Surrogate-model predictions

estimated r²SCAN+rVV10 gives monoclinic Al₂O₃(100) with a cubic PtP₂(100) overlayer a work of separation per unit area of 0.4 J/m2.